Surrogate-model predictions

ML-predicted HSE06 gives a complex of a V_Al vacancy and a Li_i interstitial in 2H-AlN (remark: shallow levels aren't counted) a (-1/-2) level measured from the valence band maximum of 2.16 eV. surrogate HSE06 predicts that Be on Al's site next to Fe on Al's site in rhombohedral LaAlO3 (remark: shallow levels aren't counted) has a transition level for +2/+1 relative to the VBM of 0.46 eV. surrogate HSE06 gives the La_Zr substitutional defect as a nearest neighbour of the Zr monovacancy in monoclinic ZrO2 (remark: shallow levels aren't counted) a -3/-5 thermodynamic level (from VBM) of 2.4 eV. estimated HSE06 gives substitutional Lu on the Hf site next to substitutional Si on the Hf site in ferroelectric orthorhombic HfO2 (remark: shallow levels aren't counted) an energy of the 0/-1 transition above the valence band top of 1.08 eV. estimated HSE06 predicts that the 1NN complex of one Cu atom in an interstitial position with Te occupying one C site in C (Fd-3m) (remark: shallow levels aren't counted) has a +1/0 level relative to the VBM of 3.86 eV. ML-HSE06 gives Li at a site normally held by In adjacent to I substituting for O in bixbyite In2O3 (remark: shallow levels aren't counted) a +1/-1 level relative to the VBM of 1.68 eV. ML-HSE06 predicts that the 1NN complex of the Zn_Si substitutional defect with Zr substituting for Si in α-quartz SiO2 (P3221) (remark: shallow levels aren't counted) has a (+1/0) level measured from the valence band maximum of 0.12 eV. surrogate HSE06 gives one Ge atom in place of a host Zr atom directly beside Al substituting for Zr in HfZrO4 (Pc) (an ordered alloy) (remark: shallow levels aren't counted) a transition level above valence band (+1/0) of 0.8 eV. ML-predicted HSE06 predicts that the first-neighbour pair formed by one Ag atom in place of a host Sc atom and Mg substituting for Sc in bixbyite Sc2O3 (remark: shallow levels aren't counted) has a thermodynamic charge transition level (-2/-3) from the valence band of 2.29 eV. surrogate HSE06 gives the Mn_Zn-Li_i pair in wurtzite ZnO (P63mc) (remark: shallow levels aren't counted) a ε(+2/+1) − E_V of 0.42 eV. estimated DFT-HSE06 predicts that the complex formed by an interstitial vanadium atom and a platinum dopant on a silicon site in 4H-SiC (remark: shallow levels aren't counted) has a transition level above valence band (+1/0) of 1.49 eV. estimated HSE06 gives a nearest-neighbor pair of a Mn_Al substitution and a C_Al substitution in α-Al2O3 (R-3c) (remark: shallow levels aren't counted) an energy of the -2/-3 transition above the valence band top of 6.12 eV. ML-predicted HSE06 gives an extra, interstitial N atom beside C substituting for N in wurtzite GaN (P63mc) (remark: shallow levels aren't counted) a ε(+3/+2) above the valence band maximum of 0.4 eV. ML-predicted HSE06 gives F on O's site next to Ta on Ga's site in β-Ga2O3 (C2/m) (remark: shallow levels aren't counted) an energy of the +3/+2 transition above the valence band top of 2.86 eV. ML-predicted HSE06 predicts that one W atom in place of a host Si atom and a single As atom replacing Si side by side in zircon-type HfSiO4 (remark: shallow levels aren't counted) has a -2/-3 ionization level above the VBM of 6.41 eV. ML-HSE06 gives Zr on the In sublattice adjacent to interstitial H in zinc-blende InP (F-43m) (remark: shallow levels aren't counted) a ε(+2/0) above the valence band maximum of 0.81 eV. ML-HSE06 gives a complex of Ag in place of one Si atom and a Mo atom occupying a Si site in diamond cubic Si (remark: shallow levels aren't counted) a E(+2/+1) − E_VBM of 0.02 eV. ML-estimated HSE06 gives a complex of Cd replacing a W atom and a Sb_W substitution in bulk 2H-WSe2 (remark: shallow levels aren't counted) a transition level above valence band (-2/-3) of 1.2 eV. estimated HSE06 predicts that the N-on-O substitution paired with N on the O sublattice at nearest-neighbour distance in rutile SnO2 (remark: shallow levels aren't counted) has a +4/+3 ionization level above the VBM of 1.19 eV. ML-HSE06 predicts that the first-neighbour pair formed by Ge substituting for Be and the B-on-Be substitution in α-BeO (remark: shallow levels aren't counted) has a thermodynamic -1/-3 level above the valence band of 8.17 eV. estimated HSE06 gives nitrogen at an oxygen site next to zirconium in place of one titanium atom in anatase (TiO2) (remark: shallow levels aren't counted) a transition level above valence band (+7/+5) of 1.39 eV. ML-estimated HSE06 gives Se on S's site next to interstitial Be in bulk 2H-MoS2 (remark: shallow levels aren't counted) a ε(+2/+1) above the valence band maximum of 0.88 eV. ML-predicted HSE06 gives a complex of substitutional Nb on the Zn site and an empty S lattice site at nearest-neighbour separation in zinc-blende ZnS (remark: shallow levels aren't counted) a transition level for 0/-1 relative to the VBM of 2.44 eV. ML-HSE06 predicts that gallium in place of one oxygen atom next to interstitial potassium in cubic Y2O3 (Ia-3) (remark: shallow levels aren't counted) has a thermodynamic +2/+1 level above the valence band of 2.81 eV.